RhMnGe (space group P6̄2m, no. 189) by ML-DFT (r2SCAN) (remark: without LO-TO splitting) => top optical phonon 275 cm⁻¹